Output of a DFT surrogate for materials that may not exist (not simulated directly).

At the ML-r2SCAN with hybrid band edges level, the Si/Nd0.8Zr0.2O1.6 interface (remark: a learned potential made the glass; this method failed a lab check; 4f levels left out) shows a band offset CBM(insulator) − CBM(semiconductor) of 1.72 eV.
At the ML-r2SCAN with hybrid band edges level, the 4H-SiC/Ba0.9B0.1O1.05 interface (remark: a learned potential made the glass; this method failed a lab check) shows a band offset CBM(insulator) − CBM(semiconductor) of -0.43 eV.
At the ML-r2SCAN with hybrid band edges, after melting in r2SCAN level, the Si/Si0.6Pr0.4O1.8 interface (remark: this method failed a lab check; 4f levels left out) shows a band offset CBM(insulator) − CBM(semiconductor) of 2.34 eV.
At the ML-r2SCAN with hybrid band edges level, amorphous La2Zr2O7 on 4H-SiC (remark: a learned potential made the glass; this method failed a lab check) shows a band offset CBM(insulator) − CBM(semiconductor) of 0.32 eV.
According to ML-r2SCAN with hybrid band edges, the GaN/Si0.8Tm0.2O1.6 interface (remark: a learned potential made the glass; this method failed a lab check; 4f levels left out) has a band offset CBM(insulator) − CBM(semiconductor) of 3.52 eV.
At the ML-r2SCAN with hybrid band edges level, the GaN/B0.8Tb0.2O1.5 interface (remark: a learned potential made the glass; this method failed a lab check; 4f levels left out) shows a band offset CBM(insulator) − CBM(semiconductor) of 3.78 eV.
At the ML-r2SCAN with hybrid band edges level, the 4H-SiC/Al0.7Hf0.3O1.2N0.3 interface (remark: a learned potential made the glass; this method failed a lab check) shows a band offset CBM(insulator) − CBM(semiconductor) of 0.77 eV.
At the ML-r2SCAN with hybrid band edges level, amorphous AlGaO3 on monolayer WSe2 (remark: a learned potential made the glass; this method failed a lab check) shows a band offset CBM(insulator) − CBM(semiconductor) of 0.14 eV.